ML-r2SCAN gives the (302̄) surface plane of SrCu₄Si₂ [No. 14] a work function φ of 3.7 eV.
ML-r2SCAN gives the (213̄0) surface plane of hexagonal Laves phase ScOs₂ a work function φ of 4.1 eV.
ML-r2SCAN predicts that the (101) surface plane of Li₈BiO₄ [No. 72] has a work function φ of 2.8 eV.
ML-r2SCAN predicts that the (001) surface plane of Mg₂Sc₉O₁₃ [No. 12] has a work function φ of 3.3 eV.